triclinic calcium thorium titanium oxide (Ca2ThTiO6) [P-1] was studied in ML-hybrid DFT (HSE06), where its predicted least direct gap equals 4.84 eV. Within ML-r²SCAN+U, CuVWO6 [R3] (at 300 K) is found to have a lattice thermal conductivity of 2.78 W/(m K). tetragonal intermetallic Hf2NbRu3 [P4/mmm] was studied in ML-DFT (r2SCAN), where its lowest plasma frequency equals 3.20 eV. Within ML-DFT (r2SCAN), tetragonal lanthanum yttrium nickel arsenide (LaY2Ni12As6) [P4/mmm] is found to have a volume of 14.4 Å³ per atom. Within ML-DFT (r2SCAN), orthorhombic Zn16Te9Se3O4 [C222] is found to have a cohesive energy of 2.78 eV/atom. monoclinic C15F12N2O2 [P2_1] was studied in ML-r²SCAN+rVV10 shifted to the HSE06 gap, where its onset of direct absorption at 10 per μm equals 3.59 eV. Within ML-DFT (r2SCAN), La8Si3O4Ta [R-3m] is found to have a reflectance (450 nm) of 38.6 %. tetragonal intermetallic Y5Rh4Au [P4/mmm] was studied in ML-DFT (r2SCAN), where its absorption of a small sphere in water (400 to 700 nm) equals 25.8 μm²/μm³. Within ML-r²SCAN+U, orthorhombic strontium calcium zinc oxide (Sr3CaZnO7) [Cmc2_1] is found to have a gap slope with pressure of 7 meV/GPa. Within ML-DFT (r2SCAN), orthorhombic HfTiCd2Ge2Sb2 [Cmmm] is found to have an interband ε2 (1 eV) of 31.1. orthorhombic Sr2SnSeS3 [Ama2] (300 K) was studied in ML-DFT (r2SCAN), where its lattice thermal diffusivity equals 0.54 mm²/s. Within ML-hybrid DFT (HSE06), orthorhombic barium calcium hafnium oxide (Ba3CaHf2O8) [Aea2] is found to have a predicted band gap with spin-orbit coupling of 4.95 eV.